Machine-learning estimates, not calculations

Crystal	Method	Remark	Ideal work of separation [J/m^2]
Fd-3m YRh2(110) on Fm-3m SnF3(110)	ML-r²SCAN+rVV10	this method failed a lab check: work of separation	3
PtSi(100)/BaAg5(10-10) stack	ML-r²SCAN+rVV10	-	2.4
KCl(110)/tetragonal GeO2(110) stack	ML-r²SCAN+rVV10	-	0.7
MoP(0001)/RbPrSe2(0001) stack	ML-r²SCAN+rVV10	this method failed a lab check: work of separation	0.7
La2Si2O7(001)/MnO2(101) stack	ML-r²SCAN+rVV10	-	1.7
InP(100)/BaB2Se6(001) stack	ML-r²SCAN+rVV10	-	0.3
hexagonal NbN(10-10)/YB2(11-20) stack	ML-r²SCAN+rVV10	-	2.2
β-Co(100)/Rb3AuO(100) stack	ML-r²SCAN+rVV10	this method failed a lab check: work of separation	0.8
NdB6(111)/AgAlSe2(103) stack	ML-r²SCAN+rVV10	this method failed a lab check: work of separation	0.9
TiB2(0001)/HfB2(10-11) stack	ML-r²SCAN+rVV10	-	4.7
Cr5B3(001)/ilmenite-type CaSnO3(10-14) stack	ML-r²SCAN+rVV10	this method failed a lab check: work of separation	2.7
Cd(0001) on SrMoO4(112) (scheelite structure)	ML-r²SCAN+rVV10	this method failed a lab check: a work of adhesion's change between two substrates	0.4
Pm-3m KTaO3(100) on F-43m ZnS(100)	ML-r²SCAN+rVV10	-	0.9
Cmcm NiB(111) on Fm-3m ThN(100)	ML-r²SCAN+rVV10	-	2.7
Au(001) coating on CeO2(110)	ML-r²SCAN+rVV10	this method failed a lab check: a work of adhesion's change between two substrates	0.9
Fd-3m MgCu2(100) on P21/m Nb2Se3(10-1)	ML-r²SCAN+rVV10	-	1.3
P-3m1 CaCd2Sb2(0001) on R-3m TlErS2(0001)	ML-r²SCAN+rVV10	-	0.3
Pt5Se4(001)/AlTaO4(010) stack	ML-r²SCAN+rVV10	this method failed a lab check: work of separation	0.5
Y5Si3(0001)/Sb2Te(0001) stack	ML-r²SCAN+rVV10	-	2.2
Mo3Al2C(110)/Ni(110) stack	ML-r²SCAN+rVV10	-	4.5
P-3m1 ZrS2(0001) on I4/mcm SrS2(100)	ML-r²SCAN+rVV10	-	0.4
LuRh2(111)/HfSe2(0001) stack	ML-r²SCAN+rVV10	this method failed a lab check: work of separation	1.3
FePt(001)/Ni2Si(001) stack	ML-r²SCAN+rVV10	-	4.3
Ti(10-10)/Au(110) stack	ML-r²SCAN+rVV10	-	4.1
YSi(001)/KPrTe2(0001) stack	ML-r²SCAN+rVV10	this method failed a lab check: work of separation	0.3
PdAs2(111)/Os(0001) stack	ML-r²SCAN+rVV10	-	3.4
Pm-3m SrMg(110) on P42/mnm V8N(110)	ML-r²SCAN+rVV10	-	2.1
P63/mmc NbSe2(0001) on P213 PtAl(111)	ML-r²SCAN+rVV10	-	1.4
P63mc CuI(10-10) on Cmcm BaPdS2(010)	ML-r²SCAN+rVV10	-	0.4
ScAs(100)/ZrB12(111) stack	ML-r²SCAN+rVV10	-	2.2
IrO2(110)/CaMg2N2(0001) stack	ML-r²SCAN+rVV10	this method failed a lab check: work of separation	1.8
I41/amd YSi2(001) on Pca21 PtGeSe(100)	ML-r²SCAN+rVV10	this method failed a lab check: work of separation	1.5